Surrogate-model predictions (not first-principles results).

When a P-for-S substitution in Mg2YNaS4 [P-3m1] is calculated with ML-DFT-HSE06 (remark: further charges may be stable), the ε(1+/0) − Ev is 0.94 eV. We ran ML-r2SCAN with HSE06 band edges on an O monovacancy in Pb3SiO5 [P21] (remark: further charges may be stable) and found that its ε(1+/0) − Ev is 2.02 eV. When a B-for-C substitution in C11H9Cl2NO2 [P-1] is calculated with ML-r2SCAN with HSE06 band edges (remark: further charges may be stable), the ε(1+/0) − Ev is 0.76 eV. We ran ML-DFT-HSE06 on a Mo-on-Zr antisite in cubic Mo2ZrO8 [P213] (remark: further charges may be stable) and found that its ε(1+/0) − Ev is 3.01 eV. We ran ML-DFT-HSE06 on Se on Re's site in Re2WAuSe4 [C2/m] (remark: further charges may be stable) and found that its ε(1+/0) − Ev is 0.45 eV. When a Si-for-As substitution in GaAs [F-43m] is calculated with ML-r2SCAN with HSE06 band edges (remark: further charges may be stable), the ε(1+/0) − Ev is 0.01 eV. We ran ML-DD-RSH-CAM on a Ta interstitial in Ta2BaO6 [P42/mnm] (remark: further charges may be stable) and found that its ε(1+/0) − Ev is 4.69 eV. We ran ML-r2SCAN with HSE06 band edges on a Cl-for-O substitution in ordered Ga0.25In1.75O3 [R-3] (remark: further charges may be stable) and found that its ε(1+/0) − Ev is 2.77 eV. We ran ML-r2SCAN with HSE06 band edges on an interstitial H atom in BaN6 [P21/m] (remark: further charges may be stable) and found that its ε(1+/0) − Ev is 2.32 eV. When a Te interstitial in CuMg2LiSr10Te13 [C2/m] is calculated with ML-r2SCAN+rVV10 with HSE06 band edges (remark: further charges may be stable), the ε(1+/0) − Ev is 0.36 eV. When Sb on Sn's site in SrSnO3 [I4/mcm] is calculated with ML-DFT-HSE06 (remark: further charges may be stable), the ε(1+/0) − Ev is 3.50 eV. When a Ti-for-Zn substitution in Ga2ZnTe4 [I-4] is calculated with ML-r2SCAN+rVV10 with HSE06 band edges (remark: further charges may be stable), the ε(1+/0) − Ev is 0.73 eV. When Tb on Ca's site in Ca3Al2Sb4 [C2/c] is calculated with ML-DFT-HSE06 (remark: further charges may be stable; 4f levels left out), the ε(1+/0) − Ev is 0.88 eV. When an interstitial Li atom in Y2C3O9 [I213] is calculated with ML-r2SCAN with HSE06 band edges (remark: further charges may be stable), the ε(1+/0) − Ev is 5.99 eV. We ran ML-r2SCAN with HSE06 band edges on a Ni-for-vanadium substitution in Pt3V2Se8 [Pbam] (remark: further charges may be stable) and found that its ε(1+/0) − Ev is 0.41 eV. We ran ML-r2SCAN+rVV10 with HSE06 band edges on a Te-on-Be antisite in HgCdBe3Te5 [C2/m] (remark: further charges may be stable) and found that its ε(1+/0) − Ev is 0.39 eV. We ran ML-DFT-HSE06 on a Bi substitutional in Ge [Fd-3m] (remark: further charges may be stable) and found that its ε(1+/0) − Ev is 0.86 eV. We ran ML-DFT-r2SCAN on Ti on Zr's site in ZrO2 [P21/c] (remark: further charges may be stable) and found that its ε(1+/0) − Ev is 0.46 eV. We ran ML-DFT-HSE06 on a Nb-for-Pd substitution in C16H16N2O2Pd [P21/c] (remark: further charges may be stable) and found that its ε(1+/0) − Ev is 2.00 eV. We ran ML-DFT-HSE06 on a Pt-for-Sc substitution in Mo3Sc2O12 [Pbcn] (remark: further charges may be stable) and found that its ε(1+/0) − Ev is 2.35 eV. We ran ML-r2SCAN with HSE06 band edges on O on N's site in ScGa7N8 [Cm] (remark: further charges may be stable) and found that its ε(1+/0) − Ev is 3.37 eV. When a Te-for-Cl substitution in AcCl3 [P63/m] is calculated with ML-DFT-HSE06 (remark: further charges may be stable), the ε(1+/0) − Ev is 2.35 eV. We ran ML-DFT-HSE06 on a Zn interstitial in Zn2Na4K2O5 [P42/mnm] (remark: further charges may be stable) and found that its ε(1+/0) − Ev is 2.85 eV. When an Al-for-Mg substitution in V2MgAg2BaO8 [P-3] is calculated with ML-r2SCAN with HSE06 band edges (remark: further charges may be stable), the ε(1+/0) − Ev is 3.36 eV. When interstitial H in Hg3CdS4 [Pmn21] is calculated with ML-DFT-HSE06 (remark: further charges may be stable), the ε(1+/0) − Ev is 0.87 eV. When a Sc-on-N antisite in Ti3ScN5 [Pbam] is calculated with ML-DFT-HSE06 (remark: further charges may be stable), the ε(1+/0) − Ev is 1.12 eV. When a La-for-Mn substitution in Mn3MgSe4 [P-43m] is calculated with ML-r2SCAN+rVV10 with HSE06 band edges (remark: further charges may be stable), the ε(1+/0) − Ev is 2.68 eV. We ran ML-DFT-r2SCAN on a C-for-P substitution in GaP [F-43m] (remark: further charges may be stable) and found that its ε(1+/0) − Ev is 0.01 eV. We ran ML-r2SCAN+rVV10 with HSE06 band edges on a S-for-P substitution in KP [Cmc21] (remark: further charges may be stable) and found that its ε(1+/0) − Ev is 0.56 eV. We ran ML-DD-RSH-CAM on a C-on-H antisite in C10H14O3 [P21] (remark: further charges may be stable) and found that its ε(1+/0) − Ev is 3.24 eV. We ran ML-r2SCAN+rVV10 with HSE06 band edges on In on Zn's site in NaZnInTe3 [Cm] (remark: further charges may be stable) and found that its ε(1+/0) − Ev is 1.55 eV. We ran ML-r2SCAN with HSE06 band edges on a F-for-O substitution in W2BaTeO9 [P21] (remark: further charges may be stable) and found that its ε(1+/0) − Ev is 3.65 eV.